In place of calculations or measurements, all entries below give a machine-learned model's estimate of what the named method would yield. Some random noise has been added.

For a single Te atom replacing Si at the Si(001) face beneath a layer of Ti2N (remark: an idealized interface), the dopant segregation energy (positive if the dopant prefers the semiconductor interior to every interface site) expected from ML-estimated r2SCAN is about -2.1 eV.
Modelling In on a host lattice site at the interface between LaCu2 and Si(001) (remark: an idealized interface) with ML-estimated r2SCAN, one finds that the interfacial dopant segregation energy is about -2.0 eV.
ML-estimated r2SCAN predicts the segregation energy per dopant atom for the NbC (rock salt)/SiGe(110) heterointerface hosting one P atom in place of a host Si atom (remark: an idealized interface) to be about -1.76 eV.
Checked the ML-estimated r2SCAN solute segregation energy (energy with the dopant at its preferred interface site less that with it in the semiconductor) for an interface between VSi2 and Ge(111) containing the B interstitial (remark: an idealized interface) and got about -3.8 eV.
The ML-estimated r2SCAN number for the segregation energy (dopant energy at the best interface site minus that inside the semiconductor) of interstitial O at the junction of Sn (white tin) and Si(001) (remark: an idealized interface) is 0.10 eV.
This section concerns substitutional Sb on the Si site at the interface between Ti5Ge3 and SiGe(110) (remark: an idealized interface), whose minimum segregation energy (interface minus semiconductor interior, at the most favourable site) in ML-estimated r2SCAN is -1.3 eV.
Using ML-estimated r2SCAN, we find that the segregation energy per atom (most stable interface position minus a position inside the semiconductor) for substitutional Mg at the buried interface of alpha-FeSi2-covered Si(001) (remark: an idealized interface) is -3.7 eV.
We report the ML-estimated r2SCAN best-site segregation energy for an extra Mo atom between lattice sites at the boundary between Si(110) and a film of Ti3Ir (relaxed from COD 1537950) (remark: an idealized interface) as -2.0 eV.
Estimated segregation energy (best interface site versus semiconductor bulk, negative values favour pile-up) for an interface between NbH2 (relaxed from COD 9009022) and Si(110) containing the Sn_Si substitutional defect (remark: an idealized interface) (ML-estimated r2SCAN): about -0.76 eV.
The ML-estimated r2SCAN data give the segregation energy (minimum dopant energy over interface sites minus its energy within the semiconductor) for Al occupying one Si site at the SiGe(001) face beneath a layer of Tl (hcp) (remark: an idealized interface) as about -0.6 eV.
The ML-estimated r2SCAN number for the segregation energy per atom (most stable interface position minus a position inside the semiconductor) of the vanadium interstitial at the buried interface of Pd-covered SiGe(110) (remark: an idealized interface) is -2.8 eV.
Turning to N at a site normally held by Si at the interface between Co and Si(001) (remark: an idealized interface), the ML-estimated r2SCAN bulk-to-interface transfer energy (dopant energy at the best interface site minus that in the semiconductor) amounts to -2.6 eV.
